Surrogate-model predictions

ML-DFT-HSE06 run on rutile SnO2 (P42/mnm), C on O's site next to Mo on Sn's site (remark: shallow levels aren't counted) finished: transition level above valence band (+6/+4) = 0.83 eV
ML-estimated DFT-HSE06 run on wurtzite AlN, O-C pair (O_N–C_Al) finished: binding energy (positive if they attract) (C_Al(-3) + O_N(+1) → C_Al–O_N(-2)) = 3.33 eV